Estimates for ideal, clean interfaces

We ran ML-predicted r²SCAN+rVV10 on Pm-3m NdZn(111) on P63/mmc Co(10-11) and found that its interfacial work of separation is 3.15 J/m^2.

We ran ML-predicted r²SCAN+rVV10 on Fm-3m ErSb(100) on Pm-3m BaZrO3(110) (remark: this method failed a lab check: work of separation) and found that its interfacial work of separation is 1.12 J/m^2.

We ran ML-predicted r²SCAN+rVV10 on cubic TiN(100)/trigonal Ta2C(10-10) and found that its interfacial work of separation is 3.47 J/m^2.

We ran ML-predicted r²SCAN+rVV10 on Pt3Sn(111) on MoN(10−11) (δ-MoN structure) (remark: this method has passed no lab check, and failed one on pairs that react) and found that its interfacial work of separation is 2.74 J/m^2.

We ran ML-predicted r²SCAN+rVV10 on P6/mmm NbAu2(11-20) on P4/mmm NbRu(111) and found that its interfacial work of separation is 4.29 J/m^2.

When cubic HfN(100)/monoclinic TaON(100) is calculated with ML-predicted r²SCAN+rVV10 (remark: this method failed a lab check: work of separation), the interfacial work of separation is 2.48 J/m^2.

We ran ML-predicted r²SCAN+rVV10 on rhombohedral CsICl2(10-11)/zircon-type HfSiO4(110) and found that its interfacial work of separation is 0.5 J/m^2.

When monoclinic MoTe2(001)/body-centered cubic Na(110) is calculated with ML-predicted r²SCAN+rVV10, the interfacial work of separation is 0.76 J/m^2.

We ran ML-predicted r²SCAN+rVV10 on face-centered cubic Pt(100)/tetragonal YB4(001) and found that its interfacial work of separation is 4.73 J/m^2.

When P63mc GaN(0001)A on P63/mmc Zr2N2S(0001) is calculated with ML-predicted r²SCAN+rVV10, the interfacial work of separation is 3.02 J/m^2.

When hexagonal YSi2(10-11)/hexagonal C(0001) is calculated with ML-predicted r²SCAN+rVV10, the interfacial work of separation is 0.27 J/m^2.

We ran ML-predicted r²SCAN+rVV10 on orthorhombic MgTe2O5(001)/tetragonal CuGaS2(110) and found that its interfacial work of separation is 0.57 J/m^2.